Estimates, from a fitted model

Meanwhile, the ML-estimated thermal conductivity of ClMn is 1.14 W/mK.
Bear in mind that BiF₈Li₂Lu has an ML-estimated heat conductivity of 1.0 W/(m K).
Correction: the ML-estimated thermal conductivity of Cd₀.₀₄₈₅Mn₀.₉₂₁₅Fe₀.₀₂Mg₀.₀₀₅SiO₃ is 1.85 W/(m K).
Pb2SiBr8; ML-estimated coefficient of thermal conductivity; 0.184 W m⁻¹ K⁻¹
material=AsScSe₄, property=ML-estimated thermal conductivity, value=2.37 W/(m K)